Zn2SeS [R3m, no. 160], nitrogen replacing selenium, Δμ at the growth limit of lowest defect ΔH_f by ML-r2SCAN with HSE06 band edges (remark: further charges may be stable) → defect formation energy with E_F halfway between the VBM and CBM 1.47 eV
Mg6ZrZnGa4Sn [C2/m, no. 12] by ML-r2SCAN → ΔH_f -0.17 eV/atom
Y3RhPt2Zn3 [P-62m] by ML-r2SCAN → K_0 109 GPa
CuNOF4 [P2, no. 3] by ML-r2SCAN+rVV10 → average electron effective mass 7.5 m_0